Predictions of a model fitted to DFT (not simulated directly).

ML-r2SCAN gives DyMg3Ga6Au4 (P-3m1) a states at Fermi level of 0.32 per eV per atom. ML-PBEsol predicts that Ti5Nb3CdO (C2221, no. 20) has a states at Fermi level of 1.0 per eV per atom. ML-r2SCAN predicts that DyZr3C2 (C2/c, no. 15) has a states at Fermi level of 0.55 per eV per atom. ML-r2SCAN gives YbTm2Cu3Pb3 (P63/mmc, no. 194) a states at Fermi level of 0.42 per eV per atom. ML-PBEsol gives Al6InFeTeS3 (P-3m1, no. 164) a states at Fermi level of 0.28 per eV per atom. ML-r2SCAN predicts that Rb7Cu14HgAs2O14 (P-43m, no. 215) has a states at Fermi level of 0.17 per eV per atom. ML-r2SCAN predicts that NbIr3Au2 (P-3m1, no. 164) has a states at Fermi level of 0.50 per eV per atom. ML-r2SCAN gives YFeCu3 (Amm2, no. 38) a states at Fermi level of 0.50 per eV per atom. ML-r2SCAN gives RuGeSb (P4/nmm, no. 129) a states at Fermi level of 0.42 per eV per atom. ML-r2SCAN+rVV10 gives Sr2La3Sb3 (P63/mcm, no. 193) a states at Fermi level of 0.48 per eV per atom. ML-r2SCAN+rVV10 predicts that KHf4Ta2O2Se2 (P-4m2, no. 115) has a states at Fermi level of 0.29 per eV per atom. ML-r2SCAN gives NiLa5Al3 (P63/mcm, no. 193) a states at Fermi level of 1.0 per eV per atom.